Machine-learning estimates, not calculations

orthorhombic TaNi3(010) deposited on tetragonal OsAl2(110)
functional: surrogate r2SCAN+rVV10
remark: this method failed a lab check: work of separation
ideal work of separation: 4.43 J m⁻²

tetragonal In(110) deposited on tetragonal VNi3(101)
functional: surrogate r2SCAN+rVV10
ideal work of separation: 3.41 J m⁻²